Machine-learning estimates, not calculations

Formula & Theory & Remark & Result \\
\hline
CZTS(100) deposited on magnesium scandium sulfide (100) & estimated r2SCAN+rVV10 & - & work of separation per unit area 1.1 J/m² \\
iridium(110) deposited on AlInAs2(112) [zincblende (110)] & estimated r2SCAN+rVV10 & this method failed a lab check: work of separation & work of separation per unit area 3.2 J/m² \\
Pm-3m FeCo(110) on P-3m1 PdTe2(0001) & estimated r2SCAN+rVV10 & - & work of separation per unit area 2.2 J/m² \\
Ti3Ge(110) deposited on strontium telluride (100) & estimated r2SCAN+rVV10 & this method failed a lab check: work of separation & work of separation per unit area 1.1 J/m² \\
AlGaAs2(001) [zincblende (100)] deposited on sodium yttrium sulfide (10-14) & estimated r2SCAN+rVV10 & - & work of separation per unit area 0.8 J/m² \\
Pb(111) on TaSi2(10−11) (C40 structure) & estimated r2SCAN+rVV10 & this method has passed no lab check, and failed one on pairs that react & interface separation energy 1.5 J/m² \\
NdSF(001) deposited on tetragonal germanium dioxide (100) & estimated r2SCAN+rVV10 & - & work of separation per unit area 0.4 J/m² \\
gallium arsenide (111)A deposited on zinc selenide (111)A & estimated r2SCAN+rVV10 & - & work of separation per unit area 0.8 J/m² \\
yttrium tetraboride (001) deposited on iron(110) & estimated r2SCAN+rVV10 & - & work of separation per unit area 3.5 J/m² \\
P6/mmm LaZn5(10-10) on Pm-3m FeCo(110) & estimated r2SCAN+rVV10 & - & work of separation per unit area 3.2 J/m² \\
palladium silicide (11−21) (Fe2P structure)/beryllium(0001) interface & estimated r2SCAN+rVV10 & this method has passed no lab check, and failed one on pairs that react & interface separation energy 2.8 J/m² \\
MgPd(110) deposited on Cu3Sn(001) & estimated r2SCAN+rVV10 & - & work of separation per unit area 2.2 J/m² \\